Neural-network predictions (not first-principles results).

Crystal	Space group	Method	Total (electronic + ionic) dielectric constant
YTaO4	C2/c	ML-r2SCAN	18.6
Ba2B3P3BrN	Fmm2	ML-r²SCAN+D4	11.1
Sc2SeS2	P3m1	ML-r²SCAN and r²SCAN+rVV10	17.4
MgSn2O3	Pnma	ML-r2SCAN	16.3